# ML estimates for materials that may not exist

crystal; symmetry; method; remark; result
Pm-3m TmIn3(100) on Pna21 ZnGeN2(010); -; ML-r2SCAN+rVV10 with HSE06 band edges; "this method failed a lab check; 4f levels left out"; Schottky barrier height for holes 2.2 eV
Ag4Se4Ti; I-42m; ML-r2SCAN+rVV10; -; universal anisotropy index A^U 0.6